Sr2Hf3ZnSn3Ge (Fm-3m); ML-r2SCAN meta-GGA; rms Fermi velocity: 3.5 ×10⁵ m/s
TlIn(SeO₄)₂ (R3̄, no. 148); ML-r2SCAN shifted to the HSE06 gap + spin-orbit coupling; refractive index at 589 nm (across c): 1.8
K₂La₂Er₂Zn₃S₁₀ (P2₁, no. 4); ML-r2SCAN shifted to the HSE06 gap; refractive index at long wavelengths: 2.3
KLa₃Mg₂CBr₁₀ (C2/m, no. 12); ML-r2SCAN + spin-orbit coupling; r2SCAN gap with the coupling: 2.4 eV
rubidium metatitanate (Rb₂TiO₃) (Cmcm, no. 63); ML-r2SCAN meta-GGA; highest longitudinal phonon frequency at gamma: 851 cm-1
TiO2 (I41/amd), interstitial Ga; ML-r2SCAN, against HSE06's band edges; defect's deepest level, from the nearer band edge: 0.44 eV
bismuth gallium oxide Bi₃GaO₆ (Cmc2₁, no. 36); ML-r2SCAN meta-GGA; minimum lattice thermal conductivity: 0.67 W/(m K)
Na2BiAsTe4 (P-3); ML-r2SCAN+rVV10 shifted to the HSE06 gap; refractive index at 589 nm (across c): 5.5